Compound, Space group, Theory, Result
RbPF6, "Cm, #8", ML-DFT-r2SCAN, electron polaron mass 2.34 m_e
C26H36Br2O2, P-1, ML-r2SCAN+rVV10 shifted to the HSE06 gap, birefringence at 589 nm 0.25